crystal  functional  remark  predicted Tauc-plot optical bandgap [eV]
amorphous Si95Ni5 oxynitride with 16% N  ML-r2SCAN with HSE06's shift  a learned potential made the glass; this method failed a lab check  5.22
amorphous Mg49Se51  ML-r2SCAN with HSE06's shift  a learned potential made the glass; this method failed a lab check  2.92
a-La30.2Te6.6Al1.9O61.3  ML-r2SCAN with HSE06's shift  a learned potential made the glass; this method failed a lab check  3.98
a-Hf18.5Y10.5Sc7.3O63.7  ML-r2SCAN with HSE06's shift  a learned potential made the glass; this method failed a lab check  5.48
a-Al–Hf–Zr–O–N (22.8 at.% Al, 14.5 at.% Hf, 4.2 at.% Zr, 32.2 at.% O and 26.3 at.% N)  ML-r2SCAN with HSE06's shift  a learned potential made the glass; this method failed a lab check  3.71
a-GeAsTeS (atomic ratio Ge:As:Te:S = 29:6:34:31)  ML-r2SCAN with HSE06's shift  a learned potential made the glass; this method failed a lab check  0.87
amorphous Ga24Se66Te10  ML-r2SCAN with HSE06's shift  a learned potential made the glass; this method failed a lab check  1.14
a-Hf–La–O–N (25.8 at.% Hf, 10.5 at.% La, 56 at.% O and 7.6 at.% N)  ML-r2SCAN with HSE06's shift  a learned potential made the glass; this method failed a lab check  4.16
a-Si–Y–Zr–Mg–O–N (25.3 at.% Si, 10.6 at.% Y, 4.4 at.% Zr, 4 at.% Mg, 8.4 at.% O and 47.3 at.% N)  ML-r2SCAN with HSE06's shift  a learned potential made the glass; this method failed a lab check  3.53
amorphous La45Zr28Zn27 oxynitride with 7% N  ML-r2SCAN with HSE06's shift  a learned potential made the glass; this method failed a lab check  3.93
amorphous Te66Hf24Sr10 oxide  ML-r2SCAN with HSE06's shift  a learned potential made the glass; this method failed a lab check  3.76
a-W23.5P1.8O74.8  ML-r2SCAN with HSE06's shift  a learned potential made the glass; this method failed a lab check  3.91